Rough figures, taken from calculations and perturbed at random

Within approximate r2SCAN, Sn interstitial migration in 4H-carborundum (charge state 0) (remark: r2SCAN's barrier changed by +0.55 eV from the smaller supercell to the larger, so it may not be converged in the cell's size) is found to have a migration energy in the (0 0 1) plane of 2.71 eV.